Estimated by a model fitted to DFT

When Pmn21 WTe2(001) on P63mc ZnO(10-10) is calculated with ML-r²SCAN+rVV10 (remark: this method failed a lab check: work of separation), the ideal work of separation (W_sep) is 0.45 J m⁻². We ran ML-r²SCAN+rVV10 on R-3 BiI3(01-12) on F-43m ZnS(110) and found that its ideal work of separation (W_sep) is 0.23 J m⁻². When cubic titanium carbide (100) on cubic gallium nitride (100) is calculated with ML-r²SCAN+rVV10 (remark: this method failed a lab check: work of separation), the ideal work of separation (W_sep) is 3.55 J m⁻². We ran ML-r²SCAN+rVV10 on Sr(111) on TaN-ended Ta2N(11−21) (ε-Fe2N structure) (remark: this method has passed no lab check, and failed one on pairs that react) and found that its separation work is 1.75 J m⁻². When hexagonal molybdenum mononitride (112̄0) on B2 NdHg(110) is calculated with ML-r²SCAN+rVV10, the ideal work of separation (W_sep) is 2.99 J m⁻². When C11b TaNi₂(001) on cubic titanium carbide (100) is calculated with ML-r²SCAN+rVV10, the ideal work of separation (W_sep) is 4.38 J m⁻². We ran ML-r²SCAN+rVV10 on the vanadium(110)/TaN-terminated ditantalum nitride (101̄1) interface (remark: this method has passed no lab check, and failed one on pairs that react) and found that its separation work is 4.22 J m⁻². We ran ML-r²SCAN+rVV10 on the aluminum(001)/barium tungstate (101) interface (remark: this method failed a lab check: a work of adhesion's change between two substrates) and found that its separation work is 0.57 J m⁻². We ran ML-r²SCAN+rVV10 on cubic iron rhodium (110) on tetragonal TaMoN(001) and found that its ideal work of separation (W_sep) is 2.2 J m⁻². When rhombohedral diyttrium carbide (101̄4) on rhombohedral bismuth telluride (0001) is calculated with ML-r²SCAN+rVV10 (remark: this method failed a lab check: work of separation), the ideal work of separation (W_sep) is 1.95 J m⁻². We ran ML-r²SCAN+rVV10 on orthorhombic platinum silicide (100) on orthorhombic Ba₃P₄(010) (remark: this method failed a lab check: work of separation) and found that its ideal work of separation (W_sep) is 1.52 J m⁻². We ran ML-r²SCAN+rVV10 on tetragonal PdHg(101) on CsCl-type YAg(100) and found that its ideal work of separation (W_sep) is 2.97 J m⁻².